Output of a DFT surrogate for real and hypothetical materials:

Crystal  Space group  Theory  Remark  Result
trigonal Pb2Ta3TiAs2  P3m1  ML-DFT (r2SCAN)  -  least unscreened plasma energy over polarisations 2.61 eV
Ba2Nb5O9(001) covered by Cu3Sn(100), fit 2  -  ML-r2SCAN+rVV10  -  shortest distance across 2.62 Å
orthorhombic Pd4Al2In  Cmmm  ML-DFT (r2SCAN)  -  transverse sound speed 2.30 km/s
rhombohedral FeIn2Ba4  R-3m  ML-DFT (r2SCAN)  -  rms Fermi velocity 2.28 ×10⁵ m/s
orthorhombic Ga2ScY  Amm2  ML-DFT (r2SCAN)  -  net magnetic moment 0.108 μB/atom
hexagonal CdZn2AsN  P63/mmc  ML-DFT (r2SCAN)  -  rms Fermi velocity 3.96 ×10⁵ m/s
AcScBiO6  P-1  ML-DFT (r2SCAN)  -  volume 15.4 Å³/atom
rhombohedral SnY2At2  R-3m  ML-hybrid DFT (HSE06)  -  predicted least direct gap 0.82 eV
monoclinic C10H10N2  P21  ML-DFT (r2SCAN)  -  hole polaron binding 91 meV
tetragonal Sn3Ni6Sr2Ge  I4/mcm  ML-DFT (r2SCAN)  -  resistivity times mean free path along best axis 12.8 ×10⁻¹⁶ Ω m²
Cu(001) on Al-ended Ti2AlC(0001) (211 MAX structure)  -  ML-r2SCAN+rVV10  this method failed a lab check  contact angle 47 degrees
rhombohedral Rh3Ca2Ge  R-3m  ML-DFT (r2SCAN)  -  interband ε2 (1.25 eV) 33.5